ML estimates for possibly hypothetical materials

1. tetragonal LuAu2Si2 (space group I4/mmm, tetragonal): ML-PBEsol phonon-limited resistivity at 300 K 18.9 μΩ cm
2. tetragonal Pd4Sn (space group I4/m, tetragonal): ML-r²SCAN phonon-limited resistivity at 300 K 5.8 μΩ cm
3. cubic YMgPdGa (space group F-43m, cubic): ML-r²SCAN phonon-limited resistivity at 300 K 28.0 μΩ cm
4. MgPt5Te2 (space group I4/mmm): ML-PBEsol phonon-limited resistivity at 300 K 38.5 μΩ cm
5. cubic Ba16Sr4Au3 (space group I-43d, cubic): ML-r²SCAN phonon-limited resistivity at 300 K 143 μΩ cm
6. cubic ScBa2Al (space group Fm-3m, cubic): ML-r²SCAN phonon-limited resistivity at 300 K 121 μΩ cm
7. ZrTi2GaC (space group Cmcm): ML-r²SCAN phonon-limited resistivity at 300 K 32.6 μΩ cm
8. fluorite-type PtIn2: ML-r²SCAN phonon-limited resistivity at 300 K 6.0 μΩ cm
9. tetragonal Ta2Pd2Mo (space group P4/mbm, tetragonal): ML-r²SCAN phonon-limited resistivity at 300 K 37.6 μΩ cm
10. hexagonal Zr6NiZn2 (space group P-62m, hexagonal): ML-PBEsol with spin–orbit coupling phonon-limited resistivity at 300 K 105 μΩ cm
11. Ti6CuAg2Sb9 (space group P-31m): ML-r²SCAN phonon-limited resistivity at 300 K 69 μΩ cm
12. Hf2Be6N7 (space group R-3m): ML-PBEsol phonon-limited resistivity at 300 K 40.7 μΩ cm
13. trigonal K8LiTe (space group P3m1, trigonal): ML-PBEsol phonon-limited resistivity at 300 K 8.5 μΩ cm
14. rhombohedral Hf6Ge5 (space group R3m, rhombohedral): ML-PBEsol phonon-limited resistivity at 300 K 114 μΩ cm
15. tetragonal NiAs3 (space group P4/ncc, tetragonal): ML-r²SCAN phonon-limited resistivity at 300 K 38.6 μΩ cm
16. cubic ZrF (zirconium(I) fluoride) (space group Fm-3m, cubic): ML-PBEsol phonon-limited resistivity at 300 K 44.8 μΩ cm